Surrogate-model predictions

Formula, Symmetry, Case, Method, Result
zinc(II) oxide, -, interstitial zinc paired with the lithium interstitial, surrogate hybrid DFT (HSE06), "binding energy of the complex (Li_i^{+} + Zn_i^{2+} + 2 e⁻ → (Li_i–Zn_i)^{+}, positive means attraction) -0.32 eV"
4H-carborundum, -, zinc-on-carbon substitution paired with a scandium-on-silicon substitution, surrogate hybrid DFT (HSE06), "binding energy of the complex (Sc_Si^{0} + Zn_C^{+} → (Sc_Si–Zn_C)^{+}, positive means attraction) 1.52 eV"
beta-gallia, -, zinc-on-gallium substitution paired with a tantalum-on-gallium substitution, surrogate hybrid DFT (HSE06), "binding energy of the complex (neutral defects, positive means attraction) 3.43 eV"
m-zirconium oxide, -, potassium interstitial paired with an oxygen vacancy, ML-hybrid DFT (HSE06), "binding energy of the complex (neutral defects, positive means attraction) 1.12 eV"
bixbyite In2O3, Ia-3, Hf on In's site next to a vacancy of In, ML-estimated hybrid DFT (HSE06), "binding energy of the complex (Hf_In^{+} + V_In^{0} → (Hf_In–V_In)^{+}, positive means attraction) 0.49 eV"
zinc-blende SiGe, F-43m, "As on Ge's site next to a vacancy of Ge, an ordered alloy", ML-hybrid DFT (HSE06), "binding energy of the complex (As_Ge^{+} + V_Ge^{2-} → (As_Ge–V_Ge)^{-}, positive means attraction) 0.99 eV"
α-Al2O3, R-3c, Hf on Al's site next to interstitial C, ML-hybrid DFT (HSE06), "binding energy of the complex (EF at the CBM, positive means attraction) 1.5 eV"
m-hafnium dioxide, -, nickel interstitial paired with a molybdenum-on-hafnium substitution, ML-predicted hybrid DFT (HSE06), "binding energy of the complex (Mo_Hf^{2+} + Ni_i^{+} → (Mo_Hf–Ni_i)^{3+}, positive means attraction) -0.33 eV"
diamond cubic Si, Fd-3m, Sb on Si's site next to interstitial Co, ML-predicted hybrid DFT (HSE06), "binding energy of the complex (EF at the CBM, positive means attraction) 0.06 eV"
indium(III) phosphide, -, selenium-on-phosphorus substitution paired with a manganese-on-indium substitution, ML-estimated hybrid DFT (HSE06), "binding energy of the complex (EF at the VBM, positive means attraction) 0.02 eV"
indium gallium zinc oxide, P2/m, "scandium-on-indium substitution paired with a germanium-on-indium substitution, alloy in an ordered configuration", ML-predicted hybrid DFT (HSE06), "binding energy of the complex (Ge_In^{+} + Sc_In^{0} → (Ge_In–Sc_In)^{+}, positive means attraction) 0.04 eV"
aluminium nitride, -, interstitial aluminum paired with a manganese-on-aluminum substitution, ML-hybrid DFT (HSE06), "binding energy of the complex (EF at the CBM, positive means attraction) 1.34 eV"
gallium(III) nitride, -, fluorine interstitial paired with a chlorine-on-nitrogen substitution, ML-hybrid DFT (HSE06), "binding energy of the complex (neutral defects, positive means attraction) 3.61 eV"
hafnium zirconate, Pc, "carbon-on-oxygen substitution paired with a boron-on-hafnium substitution, alloy in an ordered configuration", estimated hybrid DFT (HSE06), "binding energy of the complex (EF at the CBM, positive means attraction) -0.09 eV"
rhombohedral lanthanum aluminum oxide, R-3c, sulfur-on-oxygen substitution paired with a barium-on-aluminum substitution, ML-estimated hybrid DFT (HSE06), "binding energy of the complex (Ba_Al^{+} + S_O^{4+} → (Ba_Al–S_O)^{5+}, positive means attraction) 2.42 eV"